Estimates, from a fitted model

# ML-estimated formation enthalpy [eV/atom]
Tl2Fe3HgWS8 -0.54
InB 0.15
PdBr4 -0.26
La4Os2O11 -2.77
Li2Sr -0.02
F6Na2Ni -2.27
Na3Tm3B4O12 -3.08
NaZn2 -0.06